Estimates from a network trained on simulations for real and hypothetical materials

At the ML-RPBE level, a RuPd5(01-12) slab (P-3m1) shows a RPBE-calculated nitrogen adsorption energy ΔE_N* of -0.14 eV.
At the ML-r2SCAN+rVV10 with HSE06 band edges level, trigonal GeO2(10-10)/orthorhombic CaCl2(100) shows a ΔE_v (GeO2 relative to CaCl2) of -1.27 eV.